Rough figures, taken from calculations and perturbed at random

crystal, symmetry, system, method, remark, result
α-Al2O3, R-3c, F on O's site next to N on O's site, approximate DFT-HSE06, -, pair binding energy for neutral defects (isolated defects minus complex) 5.59 eV
HfO2, "Pca2_1, No. 29", complex formed by a vacant Hf site and Ti on the Hf site, approximate DFT-HSE06, Ti_Hf–v_Hf(-4) may not be converged; Ti_Hf–v_Hf can rearrange into a lower defect; v_Hf(-4) may not be converged; v_Hf can rearrange into a lower defect, pair binding energy for Ti_Hf^{×} + Vac_Hf′′′′ → (Ti_Hf-Vac_Hf)′′′′ (isolated defects minus complex) 0.8 eV
SiC, "F-43m, No. 216", "Ca interstitial migration, 3C, charge state +2", approximate DFT-r2SCAN, -, three-dimensional migration energy 1.84 eV
MgO, -, complex formed by Ti on the Mg site and F on the O site, approximate DFT-HSE06, at or just beyond a band edge in HSE06, E(0/-) - E_VBM 7.06 eV
m-ZrO2, -, complex formed by F in an interstitial position and Nb on the Zr site, approximate DFT-HSE06, Nb_Zr–F_i can rearrange into a lower defect; F_i can rearrange into a lower defect, pair binding energy for Nb_Zr^{×} + F_i′ → (Nb_Zr-F_i)′ (isolated defects minus complex) 0.31 eV
Si, -, complex formed by a substitutional Zn impurity and a substitutional Se impurity, approximate DFT-HSE06, -, E(+/0) - E_VBM 0.22 eV
ZnO, -, complex formed by N on the O site and In on the Zn site, approximate DFT-HSE06, -, pair binding energy for neutral defects (isolated defects minus complex) 2.2 eV